Surrogate-model predictions

beta-Ga2O3 in C2/m, Cl on O's site next to interstitial N
functional: ML-predicted HSE06
binding energy of the complex formed via Cl_O(+1) + N_i(+2) → Cl_O–N_i(+3): -1.49 eV